Estimates for ideal, clean interfaces

When TaN(10-10) [P-6m2] with a V3Si(100) overlayer is calculated with surrogate r²SCAN+rVV10, the interfacial work of separation is 2.9 J/m2. We ran surrogate r²SCAN+rVV10 on Fm-3m Al(100) on P-6m2 NbN(10-11) and found that its interfacial work of separation is 3.3 J/m2. We ran surrogate r²SCAN+rVV10 on PbF2(111) with a TiC(100) overlayer (remark: this method failed a lab check: work of separation) and found that its interfacial work of separation is 0.8 J/m2. When P21/m ZrTe3(10-1) on Pnma Pd3B(001) is calculated with surrogate r²SCAN+rVV10, the interfacial work of separation is 1.6 J/m2. We ran surrogate r²SCAN+rVV10 on Th(100) with a Ti5Te4(100) overlayer and found that its interfacial work of separation is 1.3 J/m2. When LaSb(100) with a TbAs(100) overlayer is calculated with surrogate r²SCAN+rVV10, the interfacial work of separation is 0.9 J/m2. When Tb2O2Te(102) with a SrNb6O16(010) overlayer is calculated with surrogate r²SCAN+rVV10, the interfacial work of separation is 1.7 J/m2. We ran surrogate r²SCAN+rVV10 on KHgF3(110) with a Ca2PI(10-14) overlayer and found that its interfacial work of separation is 1.5 J/m2. When Pt(111) with a NbIr(110) overlayer is calculated with surrogate r²SCAN+rVV10, the interfacial work of separation is 5.4 J/m2. We ran surrogate r²SCAN+rVV10 on LaCuO2(01-12) with a PdSe2(001) overlayer and found that its interfacial work of separation is 0.6 J/m2. When C2/m Pt3Si(10-1) on R-3m NaInS2(10-14) is calculated with surrogate r²SCAN+rVV10 (remark: this method failed a lab check: work of separation), the interfacial work of separation is 1 J/m2. We ran surrogate r²SCAN+rVV10 on Cd(0001) on O-ended PdCoO2(0001) (delafossite structure) (remark: this method has passed no lab check, and failed one on pairs that react) and found that its interfacial work of separation is 2.5 J/m2.